> what's the room-temperature ML-estimated shear modulus of Be₀.₁₆Al₀.₆₄Co₆.₃₂W₀.₈₈?
100 GPa
> what's the room-temperature ML-estimated shear modulus of Ta₆GaSiGe₄?
100 GPa